Surrogate-model predictions

Pd7Se2(10-1) (P21/c) deposited on HfSi2(010) (Cmcm) / estimated r2SCAN+rVV10 / ideal work of separation (W_sep): 4.1 J m⁻²
NbAs(101) (I41md) deposited on TbVO4(110) (I41/amd) / estimated r2SCAN+rVV10 (remark: this method failed a lab check: work of separation) / ideal work of separation (W_sep): 1.4 J m⁻²
Pm-3m CsCl(100) on P-4m2 Ga2AsP(001) [zincblende (100)] / estimated r2SCAN+rVV10 / ideal work of separation (W_sep): 0.4 J m⁻²
Ag3AsS3(11-20) (R3c) deposited on MgAl2Se4(0001) (R-3m) / estimated r2SCAN+rVV10 / ideal work of separation (W_sep): 0.3 J m⁻²
Pd5B2(100) (C2/c) deposited on Pd2B(101) (Pnnm) / estimated r2SCAN+rVV10 / ideal work of separation (W_sep): 3.8 J m⁻²
TiB2(10-12) (P6/mmm) deposited on PbS(111) (Fm-3m) / estimated r2SCAN+rVV10 (remark: this method failed a lab check: work of separation) / ideal work of separation (W_sep): 2.2 J m⁻²
TiAl3(001) (I4/mmm) deposited on CuSe2(101) (Pnnm) / estimated r2SCAN+rVV10 / ideal work of separation (W_sep): 3.1 J m⁻²
P-3m1 Ta2C(0001) on Pnma BaI2(001) / estimated r2SCAN+rVV10 (remark: this method failed a lab check: work of separation) / ideal work of separation (W_sep): 0.9 J m⁻²
Pbam Bi2Al4O9(010) on Pnma YScO3(100) / estimated r2SCAN+rVV10 / ideal work of separation (W_sep): 0.7 J m⁻²
Sn(101) (I41/amd) deposited on Ta4AlC3(0001) (P63/mmc) / estimated r2SCAN+rVV10 / ideal work of separation (W_sep): 3.1 J m⁻²
Cr2AlC(0001) (P63/mmc) deposited on YNi2(110) (Fd-3m) / estimated r2SCAN+rVV10 / ideal work of separation (W_sep): 4.4 J m⁻²
WC(11-20) (P-6m2) deposited on Ge(110) (Fd-3m) / estimated r2SCAN+rVV10 (remark: this method failed a lab check: work of separation) / ideal work of separation (W_sep): 3.1 J m⁻²
YCu5(11-21) (P6/mmm) deposited on HoTl(111) (Pm-3m) / estimated r2SCAN+rVV10 / ideal work of separation (W_sep): 2.5 J m⁻²
C(100) (Fd-3m) deposited on SrCl2(111) (Fm-3m) / estimated r2SCAN+rVV10 / ideal work of separation (W_sep): 0 J m⁻²
P63/mmc Zr(0001) on P63/mmc Ta2GaC(0001) / estimated r2SCAN+rVV10 / ideal work of separation (W_sep): 5.1 J m⁻²
Ta2C(10-10) (P-3m1) deposited on IrGe4(10-11) (P3121) / estimated r2SCAN+rVV10 / ideal work of separation (W_sep): 3.7 J m⁻²